Estimates from a network trained on simulations:

Calculations on Mg2PN3 (010) [Cc] with ML-r2SCAN meta-GGA yield an ionization potential (IP) of 4.97 eV.
With ML-r2SCAN meta-GGA, we obtain for Rb3BSe3 (011) [P2_1/m] an ionization potential (IP) of 3.82 eV.
Calculations on GaAs (100) [Pbam] with ML-r2SCAN meta-GGA yield an ionization potential (IP) of 5.17 eV.
Calculations on Bi8Mn8O21 (10-1) [C2] with ML-r2SCAN meta-GGA yield an ionization potential (IP) of 3.82 eV.